Estimates, from a fitted model

Columns: ML-estimated band gap E_g [eV]; ML-estimated H_V [GPa]
Fe2MoO7S3 = 1.97 3.7
Ag4Rb2S9Y4 = 2.45 2.1
Ho1.9Tb0.1SO2 = 4.51 6.6
Cs3Cd2I7 = 3.44 0.51
Sm3Al(SO)3 = 2.91 6.4
CsSe = 2.04 0.63
Ag0.05Cu0.95KSe3Sn = 1.23 1.4
Rb(OSe2)2 = 2.14 1.2
Zr0.24Ta1.76N3.03O0.12 = 1.66 19
RbGdZnTe3 = 2.04 1.4
DyZn3Sb3 = 0.17 2.8
LaHo2TaO7 = 4.35 9
Ba2Gd0.5Er0.5Ag5S6 = 1.95 1.6
AlV3N3Cl9 [Pmn21] = 1.93 1.9
Hg2FeS2Se2 = 1.19 1.2
TbAl3Se4.2S1.8 = 2.54 2.9